crystal & symmetry & case & theory & result \\
\hline
Ba7Ca2Mn5O20 & #38 & - & ML-r2SCAN, quasi-harmonic to first order & mean linear thermal expansion coefficient at 300 K from r2SCAN 13 10⁻⁶/K \\
LaYTl2Bi4 & #6 & (11-2) facet & ML-r2SCAN+rVV10 & specific surface energy 0.6 J/m2 \\